Estimates for ideal, clean interfaces

- film of PrCd (110) on SrTa2O6 (001): ML-r²SCAN+rVV10 (remark: this method failed a lab check: work of separation) work per unit area to separate the interface into two free surfaces 1.4 J/m²
- film of Nb (111) on SnSe (100) (Pnma): ML-r²SCAN+rVV10 (remark: this method failed a lab check: work of separation) work per unit area to separate the interface into two free surfaces 2.7 J/m²
- Pnma PtSi(011) on P42/nmc HgI2(001): ML-r²SCAN+rVV10 (remark: this method failed a lab check: work of separation) work per unit area to separate the interface into two free surfaces 0.7 J/m²
- Pm-3m Ni3Ge(100) on P2/c ZnWO4(110): ML-r²SCAN+rVV10 (remark: this method failed a lab check: work of separation) work per unit area to separate the interface into two free surfaces 1.8 J/m²
- P-6m2 TaN(10-10) on Fm-3m Li2Te(111): ML-r²SCAN+rVV10 (remark: this method failed a lab check: work of separation) work per unit area to separate the interface into two free surfaces 0.5 J/m²
- film of LaSn3 (111) on V3Si (111): ML-r²SCAN+rVV10 work per unit area to separate the interface into two free surfaces 2.9 J/m²
- film of ZrRh3 (100) on Hf3Al3C5 (0001): ML-r²SCAN+rVV10 work per unit area to separate the interface into two free surfaces 4.7 J/m²
- film of Ir (110) on Mg3Sb2 (10-11): ML-r²SCAN+rVV10 (remark: this method failed a lab check: work of separation) work per unit area to separate the interface into two free surfaces 3 J/m²
- film of MoGe2 (001) on In (110): ML-r²SCAN+rVV10 work per unit area to separate the interface into two free surfaces 2.3 J/m²
- film of LaRu2 (100) on Al (111): ML-r²SCAN+rVV10 work per unit area to separate the interface into two free surfaces 3.6 J/m²
- film of YB6 (110) on TaSe3 (001): ML-r²SCAN+rVV10 work per unit area to separate the interface into two free surfaces 1.1 J/m²
- film of Bi3Se4 (0001) on PdCoO2 (01-15): ML-r²SCAN+rVV10 work per unit area to separate the interface into two free surfaces 1.7 J/m²
- film of NiSb (10-10) on ScGe (001): ML-r²SCAN+rVV10 work per unit area to separate the interface into two free surfaces 1.5 J/m²
- I4/mcm Ta2Ni(211) on Fm-3m Ag(111): ML-r²SCAN+rVV10 work per unit area to separate the interface into two free surfaces 3.1 J/m²
- film of Na (110) on LaSe (100): ML-r²SCAN+rVV10 work per unit area to separate the interface into two free surfaces 0.4 J/m²
- film of SrHg (100) on La2O2Te (101): ML-r²SCAN+rVV10 (remark: this method failed a lab check: work of separation) work per unit area to separate the interface into two free surfaces 0.8 J/m²
- Ccce AuSn4(010) on I4/mmm TiAl3(101): ML-r²SCAN+rVV10 work per unit area to separate the interface into two free surfaces 2.1 J/m²
- C2/m AlNbO4(20-1) on P-31m BaSb2O6(11-20): ML-r²SCAN+rVV10 work per unit area to separate the interface into two free surfaces 0.7 J/m²
- film of rhombohedral Al2O3 (0001) on BaS3 (100): ML-r²SCAN+rVV10 work per unit area to separate the interface into two free surfaces 1 J/m²
- Re (0001) deposited on KBr (001) (rock salt type): ML-r²SCAN+rVV10 (remark: this method failed a lab check: a work of adhesion's change between two substrates) reversible work per unit area to separate the interface into two free surfaces 0.5 J/m²
- P4/nmm BaHI(001) on I4/mmm CaO2(001): ML-r²SCAN+rVV10 work per unit area to separate the interface into two free surfaces 0.2 J/m²
- film of PtSn (10-10) on SrSnO3 (001): ML-r²SCAN+rVV10 (remark: this method failed a lab check: work of separation) work per unit area to separate the interface into two free surfaces 1.3 J/m²
- Pm-3m CoAl(110) on P63/mmc Ho(0001): ML-r²SCAN+rVV10 work per unit area to separate the interface into two free surfaces 3.4 J/m²
- Fd-3m HfW2(110) on C2/m NbSb2(001): ML-r²SCAN+rVV10 work per unit area to separate the interface into two free surfaces 3.9 J/m²
- Pnma NdScO3(001) on P-4m2 Ga2AsP(112) [zincblende (110)]: ML-r²SCAN+rVV10 work per unit area to separate the interface into two free surfaces 1.4 J/m²
- I4/m Ti5Se4(110) on Cmcm HfSi2(021): ML-r²SCAN+rVV10 work per unit area to separate the interface into two free surfaces 1.1 J/m²
- film of ZrRh3 (111) on Te2O5 (001): ML-r²SCAN+rVV10 (remark: this method failed a lab check: work of separation) work per unit area to separate the interface into two free surfaces 2 J/m²
- film of NiB (110) on cubic HfO2 (110): ML-r²SCAN+rVV10 (remark: this method failed a lab check: work of separation) work per unit area to separate the interface into two free surfaces 1.4 J/m²
- Im-3m Ta(110) on Pm-3m KTaO3(110): ML-r²SCAN+rVV10 (remark: this method failed a lab check: work of separation) work per unit area to separate the interface into two free surfaces 2 J/m²
- Pm-3m Ti3AlN(110) on P63/mmc PtSn(10-11): ML-r²SCAN+rVV10 work per unit area to separate the interface into two free surfaces 4.4 J/m²
- film of Sr2Ge (100) on AlGaN2 (010) [wurtzite (10-10)]: ML-r²SCAN+rVV10 work per unit area to separate the interface into two free surfaces 1.6 J/m²
- film of TbAs (100) on InGaO3 (0001): ML-r²SCAN+rVV10 (remark: this method failed a lab check: work of separation) work per unit area to separate the interface into two free surfaces 1.2 J/m²